Q: What does ML-r²SCAN+rVV10 give for amorphous Zr<sub>0.78</sub>Mg<sub>0.22</sub>O<sub>0.93</sub>N<sub>0.57</sub> (remark: a learned potential made the glass)?
A: The density is 5.1 g/cm3.

Task: estimate the ML-r²SCAN+rVV10 result for amorphous Se<sub>55</sub>S<sub>21</sub>Ge<sub>14</sub>Sb<sub>10</sub> (remark: a learned potential made the glass).
Answer: density 4.0 g/cm3

Task: estimate the ML-r²SCAN+rVV10 result for amorphous Mo53Bi35Ti12 oxide (remark: a learned potential made the glass).
Answer: density 6.2 g/cm3

Q: What does ML-r²SCAN+rVV10 give for amorphous Hf<sub>0.5</sub>Sc<sub>0.5</sub>O<sub>1.01</sub>N<sub>0.5</sub> (remark: a learned potential made the glass)?
A: The density is 7.1 g/cm3.

Task: estimate the ML-r²SCAN+rVV10 result for amorphous ZrO<sub>2</sub>-TiO<sub>2</sub>-Al<sub>2</sub>O<sub>3</sub>-HfO<sub>2</sub> (molar ratio 55.7:24:9.3:10.9) (remark: a learned potential made the glass).
Answer: density 5.3 g/cm3

Q: What does ML-r²SCAN+rVV10 give for amorphous In<sub>2</sub>O<sub>3</sub>-TiO<sub>2</sub> (34.7 mol% TiO<sub>2</sub>, balance In<sub>2</sub>O<sub>3</sub>) (remark: a learned potential made the glass)?
A: The density is 6.3 g/cm3.

Task: estimate the ML-r²SCAN+rVV10 result for amorphous Al78Ta17Si5 oxide (remark: a learned potential made the glass).
Answer: density 4.3 g/cm3

Q: What does ML-r²SCAN+rVV10 give for amorphous Sn58In36Zn6 oxide (remark: a learned potential made the glass)?
A: The density is 6.7 g/cm3.

Task: estimate the ML-r²SCAN+rVV10 result for amorphous Nb<sub>2</sub>O<sub>5</sub>-ZrO<sub>2</sub>-Y<sub>2</sub>O<sub>3</sub> (molar ratio 36.9:46.2:16.9) (remark: a learned potential made the glass).
Answer: density 5.1 g/cm3

Task: estimate the ML-r²SCAN+rVV10 result for amorphous B<sub>2</sub>O<sub>3</sub>-SiO<sub>2</sub>-GeO<sub>2</sub> (molar ratio 27.4:43.3:29.3) (remark: a learned potential made the glass).
Answer: density 2.4 g/cm3

Task: estimate the ML-r²SCAN+rVV10 result for amorphous Si<sub>41</sub>Te<sub>30</sub>Se<sub>15</sub>Ga<sub>14</sub> (remark: a learned potential made the glass).
Answer: density 4.1 g/cm3

Task: estimate the ML-r²SCAN+rVV10 result for amorphous Al<sub>2</sub>O<sub>3</sub>-Y<sub>2</sub>O<sub>3</sub>-HfO<sub>2</sub>-SiO<sub>2</sub> (molar ratio 56.3:11.8:21.8:10.1) (remark: a learned potential made the glass).
Answer: density 4.5 g/cm3